Surrogate-model predictions

crystal  space group  system  method  migration barrier [eV]
HfO2  Pca2_1  Fe diffusing interstitially, polar orthorhombic, triply positive  surrogate DFT-r2SCAN  2.94